BeGa$_{2}$C$_{2}$ [R3m] | ML-r2SCAN | predicted minimum vertical gap between the valence and conduction bands 1.69 eV
CdSb$_{2}$S$_{6}$ [P$\bar{3}$1m] | ML-r2SCANh | predicted minimum vertical gap between the valence and conduction bands 1.94 eV
CaZrF$_{6}$ [Fm$\bar{3}$m] | ML-r2SCAN+U+rVV10 | predicted minimum vertical gap between the valence and conduction bands 7.73 eV
Cr5H8O3S [P-1] | ML-r2SCAN+rVV10 | predicted minimum vertical gap between the valence and conduction bands 0.77 eV
Sr$_{4}$CaPdGe$_{8}$B$_{4}$O$_{28}$ [Fmm2] | ML-r2SCAN | predicted minimum vertical gap between the valence and conduction bands 2.25 eV
C$_{13}$H$_{17}$IrO$_{2}$Re [P$\bar{1}$] | ML-HSE06 | predicted minimum vertical gap between the valence and conduction bands 3.12 eV
KSiAs [P6$_{3}$mc] | ML-HSE06 | predicted minimum vertical gap between the valence and conduction bands 1.48 eV
LaAsSe$_{3}$ [P2$_{1}$/m] | ML-HSE06 | predicted minimum vertical gap between the valence and conduction bands 1.36 eV
SrHf$_{2}$O$_{5}$ [P2$_{1}$/c] | ML-r2SCAN | predicted minimum vertical gap between the valence and conduction bands 4.65 eV
Cd$_{2}$AlPSe$_{2}$ [P6$_{3}$mc] | ML-HSE06 | predicted minimum vertical gap between the valence and conduction bands 2.10 eV
MnCdS2 [F-43m] | ML-r2SCAN+U+rVV10 | predicted minimum vertical gap between the valence and conduction bands 2.01 eV
C$_{28}$H$_{28}$F$_{6}$Fe$_{2}$N$_{4}$O$_{2}$S$_{2}$ [P$\bar{1}$] | ML-HSE06 | predicted minimum vertical gap between the valence and conduction bands 3.79 eV
MgGe$_{2}$B$_{12}$ [Pbam] | ML-HSEsol | predicted minimum vertical gap between the valence and conduction bands 2.87 eV
C$_{13}$H$_{12}$MnN$_{8}$ [P$\bar{1}$] | ML-HSE06 | predicted minimum vertical gap between the valence and conduction bands 2.88 eV
KSbP2H2O6 [C2] | ML-HSE06 | predicted minimum vertical gap between the valence and conduction bands 5.35 eV
AgK$_{3}$Ce$_{2}$S$_{6}$ [C2/m] | ML-HSE06 | predicted minimum vertical gap between the valence and conduction bands 1.72 eV